Machine-learning estimates, not calculations

Formula, Symmetry, Case, Functional, Remark, Result
c-boron arsenide, -, C dopant on an As site paired with a Li dopant on a B site, estimated HSE06, shallow levels aren't counted, (−/0) charge transition level above the VBM 0.33 eV
m-hafnium oxide, -, N dopant on an O site paired with a N dopant on an O site, ML-predicted HSE06, shallow levels aren't counted, (2−/+) charge transition level above the VBM 2.59 eV
alpha-quartz silica, -, Na dopant on a Si site paired with a S dopant on an O site, ML-predicted HSE06, shallow levels aren't counted, (−/+) charge transition level above the VBM 2.74 eV
ZB gallium arsenide, -, In dopant on a Ga site paired with a Na dopant on a Ga site, ML-HSE06, shallow levels aren't counted, (2−/−) charge transition level above the VBM 0.35 eV
monoclinic ZrO2, P21/c, Be on Zr's site next to Lu on Zr's site, ML-estimated HSE06, shallow levels aren't counted, (−/0) charge transition level above the VBM 1.06 eV
wurtzite gallium nitride, No. 186, Al dopant on a Ga site paired with an interstitial O atom, ML-estimated HSE06, shallow levels aren't counted, (0/+) charge transition level above the VBM 0.35 eV
β-silicon nitride, -, O dopant on a N site paired with a Se dopant on a N site, ML-predicted HSE06, shallow levels aren't counted, (0/2+) charge transition level above the VBM 3.09 eV
rutile tin dioxide, No. 136, Be dopant on a Sn site paired with a N dopant on an O site, ML-predicted HSE06, shallow levels aren't counted, (+/2+) charge transition level above the VBM 1.63 eV
hexagonal boron nitride, -, Sc dopant on a B site paired with an interstitial Cu atom, ML-predicted HSE06, shallow levels aren't counted, (−/0) charge transition level above the VBM 4.56 eV
diamond-cubic Ge, Fd-3m, In on Ge's site next to Mn on Ge's site, ML-estimated HSE06, shallow levels aren't counted, (−/0) charge transition level above the VBM 0.51 eV
alpha-alumina, No. 167, Ca dopant on an Al site paired with a Hf dopant on an Al site, surrogate HSE06, shallow levels aren't counted, (0/+) charge transition level above the VBM 0.67 eV
C-type yttrium oxide, -, C dopant on an Y site paired with an O-on-Y antisite defect, estimated HSE06, shallow levels aren't counted, (2+/3+) charge transition level above the VBM 0.73 eV
3C-silicon carbide, -, Ag dopant on a Si site paired with an Al dopant on a Si site, estimated HSE06, shallow levels aren't counted, (0/+) charge transition level above the VBM 0.01 eV
wurtzite aluminum nitride, No. 186, P dopant on an Al site paired with a S dopant on a N site, ML-estimated HSE06, shallow levels aren't counted, (+/3+) charge transition level above the VBM 2.82 eV
HfZrO4, Pc, "B on Zr's site next to Be on Zr's site, an ordered alloy", ML-HSE06, shallow levels aren't counted, (5−/3−) charge transition level above the VBM 5.52 eV
zinc-blende ZnSe, No. 216, W dopant on a Zn site paired with an interstitial H atom, estimated HSE06, shallow levels aren't counted, (0/+) charge transition level above the VBM 1.75 eV